melilite-type Be₂GeNd₂O₇ / ML-r2SCAN / total (electronic + ionic) dielectric constant 11.2